1. SrAs3 (C2/m): ML-r²SCAN predicted band gap 0.00 eV
2. amorphous Ta46Ba45Ti9 oxide: ML-r2SCAN+rVV10 (remark: a learned potential made the glass) formation energy -3.25 eV/atom
3. LaY0.25Lu0.75O3/AgNbO3 heterostructure, pseudomorphic on LaScO3(001): an ML model of a dielectric-dependent hybrid + SOC (remark: this method failed a lab check) electron barrier from the first layer into the second -3.85 eV
4. Pt4Re3Al (Pmmm), (001) surface: ML-r²SCAN surface energy 2.15 J/m2